Estimates, from a fitted model

For each compound: ML-estimated index n; ML-estimated volume per atom [Å³]; ML-estimated bulk modulus B [GPa]
AlCsO4Sn = 1.67 17.99 51
Sr5InF13 = 1.45 15.08 72
Er2Sb4PbSe6S4 = 3.87 25.6 41
F2 = 1.41 15.15 4.0
Ba3BeNb2O9 = 2.13 13.66 130
F7HfTl3 = 1.73 18.84 27
Rb0.2Na0.8Br = 1.61 30.0 18
BaSn(BO3)2 = 1.75 12.63 90
Sr8BiI13O6 = 2.10 32.1 25
RbScSi3O8 = 1.61 14.02 80
Zn2Cu(PS4)2 = 2.31 21.1 39
BaCa4Ho2O11Pt2 = 2.10 13.72 130
CsF5Mn2 = 1.48 16.34 53
BrPSe = 2.54 27.8 14
Na0.95Rb0.05ReO4 = 1.77 14.71 26
Al2Ge3Mg3O12 = 1.78 9.87 160